Learned estimates of DFT results for known or invented materials (not calculations)

At the ML-r²SCAN+rVV10 level, amorphous Si49Sn10Te41 (remark: a learned potential made the glass) shows a modulus of elasticity of 35.7 GPa.
According to ML-DFT-r2SCAN, amorphous Fe₅₈B₃₁W₆Hf₅ alloy (remark: a learned potential made the glass; the modulus is about 15% above a fully relaxed glass's) has a modulus of elasticity of 200 GPa.
According to ML-r²SCAN+rVV10, amorphous Ta92Mg8 oxide (remark: a learned potential made the glass) has a modulus of elasticity of 94 GPa.
According to ML-r²SCAN+rVV10, a-H₃₈N₁₇Si₄₅ (2.139 g/cm3) (remark: a learned potential made the glass) has a modulus of elasticity of 83 GPa.